Calculated results with some random noise added

Task: estimate the approximate HSE06 result for the Ca–H complex (Ca_Hf–H_i) in m-HfO2 (remark: the host may rearrange around Ca_Hf–H_i(+2); the host may rearrange around Ca_Hf(0)).
Answer: E_b (positive = bound) for Ca_Hf^× + H_i^• + h⁺ -> (Ca_Hf-H_i)^•• 0.46 eV